Surrogate-model predictions

Formula, Symmetry, Case, Theory, Result
α-Al2O3, -, Be at an Al site next to a N atom at an interstitial site, ML-predicted HSE06, binding energy (positive if they attract) (between neutral defects) 2.98 eV
β-Si3N4, -, B_Si-V_Si pair, ML-HSE06, binding energy (positive if they attract) (B_Si(-1) + v_Si(-4) → B_Si–v_Si(-5)) -1.72 eV
bulk 2H-MoS2, -, one N atom in place of a host S atom and Na occupying one Mo site side by side, estimated HSE06, charge-neutral pair binding energy 1.05 eV
Si2N2O, Cmc21, "complex of indium in place of one silicon atom and an extra, interstitial fluorine atom", surrogate HSE06, binding energy (positive if they attract) (In_Si(0) + F_i(+1) → In_Si–F_i(+1)) 0.74 eV
zinc-blende InP, -, Mn_i defect adjacent to one Sn atom in place of a host In atom, ML-predicted HSE06, binding energy with pair and constituents neutral 0.1 eV
2H-AlN, -, O substituting for N directly beside Zr substituting for Al, surrogate HSE06, binding energy in the neutral charge state 1.43 eV
cubic AlAs, -, F_i defect and interstitial Al side by side, ML-predicted HSE06, binding energy of the neutral pair 2.71 eV
c-BN, -, P_N substitution beside substitutional O on the N sublattice, surrogate HSE06, charge-neutral pair binding energy 0.31 eV
monoclinic ZrO2, P21/c, N interstitial beside C substituting for O, ML-predicted HSE06, association energy for C_O(-2) + N_i(-1) → C_O–N_i(-3) 0.02 eV
bixbyite In2O3, Ia-3, "Si at an In site paired with an extra, interstitial Mn atom", estimated HSE06, "complex binding energy, Si_In(+1) + Mn_i(0) → Si_In–Mn_i(+1) 0.68 eV"
"Hf0.5Zr0.5O2 in hafnia's polar orthorhombic form, with Hf and Zr in alternate (001) planes", -, complex of a Cu interstitial and an O atom at an interstitial site, estimated HSE06, energy released by the reaction Cu_i(+2) + O_i(+1) → Cu_i–O_i(+3) 0.07 eV
hexagonal La2O3, -, one Zn atom in place of a host La atom with substitutional C on the La site as its nearest neighbour, ML-HSE06, "energy lowering upon pairing, C_La(-4) + Zn_La(-1) → C_La–Zn_La(-5) 0.19 eV"
4H-SiC, P63mc, nearest-neighbour configuration of one Li atom in an interstitial position and one Ga atom in place of a host Si atom, ML-predicted HSE06, binding energy (attraction positive) for Ga_Si(-1) + Li_i(+1) → Ga_Si–Li_i(0) 0.78 eV
germanium, -, carbon atom occupying a germanium site next to a manganese interstitial, estimated HSE06, Fermi-level-dependent binding energy at mid-gap 0.29 eV
β-Ga2O3, C2/m, interstitial Cr atom adjacent to the La_Ga substitutional defect, ML-HSE06, binding energy (positive if they attract) (between neutral defects) 0.21 eV
diamond cubic Si, Fd-3m, Au on Si's site next to Sn on Si's site, ML-HSE06, pair binding energy (Au_Si(-1) + Sn_Si(0) → Au_Si–Sn_Si(-1)) 0.23 eV
InGaZnO4, P2/m, "complex of Na at a Ga site and an Y atom occupying a Zn site, an ordered alloy", ML-predicted HSE06, binding energy (positive if they attract) (Na_Ga(-2) + Y_Zn(+1) → Na_Ga–Y_Zn(-1)) 0.77 eV
sphalerite (ZnS), -, 1NN complex of Br substituting for S with a single Sb atom replacing Zn, ML-estimated HSE06, "complex binding energy, Br_S(-1) + Sb_Zn(-1) → Br_S–Sb_Zn(-2) 0.4 eV"
polar orthorhombic HfO2, -, Nb_Hf-Zr_Hf pair, ML-HSE06, complex binding energy for total charge -1 0.01 eV
zircon-type HfSiO4, -, first-neighbour pair formed by the B_Si substitutional defect and the C-on-Si substitution, surrogate HSE06, binding energy associated with B_Si(+1) + C_Si(+1) → B_Si–C_Si(+2) 0.43 eV
wurtzite BeO, -, complex of a Ca atom occupying a Be site and interstitial F, ML-predicted HSE06, binding energy in the neutral charge state 1 eV
quartz-type GeO2, -, S occupying one O site paired with a single Se atom replacing O at nearest-neighbour distance, ML-HSE06, stabilization energy of the pair in S_O(0) + Se_O(0) → S_O–Se_O(0) 0.2 eV
zinc-blende SiGe, -, "nearest-neighbour configuration of a single N atom replacing Si and Sn occupying one Si site, an ordered alloy", estimated HSE06, binding energy with the Fermi level at the valence band's top 0.22 eV
wurtzite ZnO, P63mc, C_O-N_O pair, estimated HSE06, binding energy associated with C_O(+1) + N_O(0) → C_O–N_O(+1) 2.39 eV